Compound	Symmetry	System	Functional	Result
CsSnAs	P63mc	(10-10) facet	an ML model of the study of adsorption in HSE06+D4 (starting from r2SCAN's structures)	adsorption energy ΔE_H calculated with HSE06+D4 0.02 eV
YbNiRhAs2	P4/nmm	(112) surface	ML-RPBE	E_ads(O) from RPBE 0.43 eV
Y2MnBBi	P2	(1 0 0) facet	ML-RPBE	E_ads(N) from RPBE -1.45 eV
Pd4Zr4Ta2Mo6In2C9	C2/m	(0 0 1) facet	ML-r2SCAN	E_ad of F using r²SCAN -0.52 eV
ZrRu2Ga2	I4/mmm	(1 0 1) facet	ML-RPBE	RPBE adsorption energy of CO -1.99 eV
DyTh2Ru2GaGe2	Cmcm	(010) surface	ML-RPBE	RPBE adsorption energy of CO -1.26 eV
MgAl2	Immm	(001) surface	ML-r2SCAN	ΔE_ads(OOH) at the r²SCAN level 2.54 eV
Y3Sc9C4Se6S2	P63/mmc	(11-20) facet	an ML model of the study of adsorption in HSE06 (starting from r2SCAN's structures)	HSE06 adsorption energy of H -1.16 eV
Pt3Mg2	P4/m	(1 2 1) facet	ML-RPBE	E_ads(H) from RPBE -0.55 eV
AuRhTe4	Fm-3m	(2 1 0) facet	an ML model of the study of adsorption in HSE06 (starting from r2SCAN's structures)	HSE06 adsorption energy of F 0.37 eV
Sc4MgZn3	R-3m	(10-11) facet	an ML model of the study of adsorption in HSE06+D4 (starting from r2SCAN's structures)	adsorption energy ΔE_S calculated with HSE06+D4 -3.62 eV
PbS	Fm-3m	(1 0 0) facet	an ML model of the study of adsorption in HSE06 (starting from r2SCAN's structures)	CO adsorption energy (HSE06) 0.02 eV